Surrogate-model predictions

crystal  functional  remark  result
P63/mmc V2AlC(0001) on P-3m1 Ag2F(01-11)  surrogate r2SCAN+rVV10  -  work of separation per unit area 3.32 J/m2
film of Pb(111) on Ta-terminated Ta2N(10−11)  surrogate r2SCAN+rVV10  this method has passed no lab check, and failed one on pairs that react  interface separation energy 2.68 J/m2
Fm-3m Au(111) on Fd-3m LaNi2(111)  surrogate r2SCAN+rVV10  -  work of separation per unit area 2.81 J/m2
C2 Ni5Ge3(100) on Pnnm NiSb2(101)  surrogate r2SCAN+rVV10  -  work of separation per unit area 2.32 J/m2
CaTiO3(001)/CuBr(110) stack  surrogate r2SCAN+rVV10  -  work of separation per unit area 0.79 J/m2
CoGa(110)/LaBr3(11-20) stack  surrogate r2SCAN+rVV10  this method failed a lab check: work of separation  work of separation per unit area 0.32 J/m2
Li3N(11-20)/Cu2MgSiSe4(010) stack  surrogate r2SCAN+rVV10  -  work of separation per unit area 1.47 J/m2
ScAl3(100)/Ni3Se2(01-12) stack  surrogate r2SCAN+rVV10  -  work of separation per unit area 1.93 J/m2
GdAlO3(100)/CaTiO3(100) stack  surrogate r2SCAN+rVV10  -  work of separation per unit area 3.22 J/m2
R3m MoS2(0001) on R-3m RbLaO2(0001)  surrogate r2SCAN+rVV10  -  work of separation per unit area 0.29 J/m2
Bi(01-12)/CrB(111) stack  surrogate r2SCAN+rVV10  -  work of separation per unit area 1.8 J/m2
film of Ti(0001) on HfSi2(111)  surrogate r2SCAN+rVV10  this method has passed no lab check, and failed one on pairs that react  interface separation energy 4.35 J/m2